ML-r²SCAN gives a single Cr ↔ Y site swap in CrYS3 (Pnma, orthorhombic) (charge: 0) an antisite pair formation energy (nearby sites) of 2.8 eV.

ML-r²SCAN predicts that a neutral O vacancy in NaBiW2O8 (I-4) (O-rich) has a formation energy E_f of 4.9 eV.

ML-r²SCAN with HSE06 band edges gives WGe2 on AlGaAs2(110) (remark: this method failed a lab check) an n-type SBH of 0.9 eV.

ML-HSE predicts that Ba3CaS2 (C2/m) has an estimated energy gap of 0.0 eV.

ML-HSE predicts that BaMg2Ga2N4 (P42/m) has an estimated energy gap of 3.0 eV.

ML-HSEsol gives Ba2SBr2 (P-3m1, trigonal) (remark: without LO-TO splitting) a top zone-centre optical mode of 202 cm^-1.

ML-r²SCAN+rVV10 gives Fd-3m Si(110) on P63/mmc Nb2GaC(0001) (remark: this method failed a lab check) an interfacial work of separation of 4.2 J/m².

ML-r²SCAN+U gives KFeF4 (Cmcm) (remark: without LO-TO splitting) a top zone-centre optical mode of 588 cm^-1.

ML-r²SCAN gives VCaF4(001) surface (I4/mcm, tetragonal) (from the bulk band edges) a VBM depth below vacuum of 4.2 eV.

ML-r²SCAN predicts that Zn2HgSiAsPSe2 (Pmm2, orthorhombic) (temperature: 300) has a direction-averaged phonon thermal conductivity of the isotopically pure crystal at 300 K from the Boltzmann transport equation with r2SCAN of 3 W/m·K.

ML-r²SCAN gives amorphous 69.3PbO-30.7Bi2O3 (mol%) (remark: a learned potential made the glass) a static relative permittivity εr of 21.

ML-r²SCAN+rVV10 with HSE06 band edges predicts that Br vacancy in GeO2Br2 (R-3m) (remark: further charges may be stable) has a (0/-1) defect level above the top of the valence band of 1.8 eV.

ML-r²SCAN gives amorphous Ta36Sn34Mg20W10 oxide (remark: a learned potential made the glass) a static relative permittivity εr of 15.

ML-r²SCAN+rVV10 predicts that a-Al36H54Co10 (mass density 1.806 g cm⁻³) (remark: a learned potential made the glass) has a formation energy E_f of -0.2 eV per atom.

ML-r²SCAN predicts that AuRhRuBe (Pmmm, orthorhombic) has an estimated energy gap of 0.0 eV.

ML-r²SCAN gives Tl dissolved in Pt at 650 K a free energy of grain boundary segregation of -0.4 eV.

ML-HSE gives La2O3 (R-3c, rhombohedral) an estimated energy gap of 5.2 eV.

ML-r²SCAN predicts that CoFe3Y2Ge4 (C222, orthorhombic) has an estimated energy gap of 0.0 eV.

ML-r²SCAN predicts that Ni3Ir on amorphous SiO2 (remark: a learned potential made the glass) has an unrelaxed W_sep of 0.8 J/m².

ML-HSE predicts that a-Si0.57Ta0.22Al0.21O1.002N0.668 (remark: a learned potential made the glass) has an estimated energy gap including band tails of 3.5 eV.

ML-r²SCAN gives CaIrC2 (Amm2) a ρ(300 K) of 53 μΩ·cm.

ML-r²SCAN predicts that Al5Pd13(10-1) surface (C2/m, monoclinic) has an E_vac − EF of 4.6 eV.

ML-r²SCAN+rVV10 with HSE06 band edges gives a lead(111)/indium oxide (11−20) (corundum structure) stack an n-type SBH of -0.6 eV.

ML-HSE gives Ir2W2MgO12 (F-43m, cubic) an estimated energy gap of 0.6 eV.